Surrogate-model predictions

{"compound": "Sm(0001) grown on Ta5Si3(110)", "method": "ML-predicted r2SCAN+rVV10", "ideal work of separation [J m⁻²]": 3.3}